Machine-learning estimates, not calculations

formula & symmetry & case & functional & pairing energy for neutral pair from neutral constituents (positive if bound) [eV] \\
\hline
beta-Si3N4 & P63/m & Sn on Si's site next to a vacancy of Si & ML-predicted HSE06 & 0.92 \\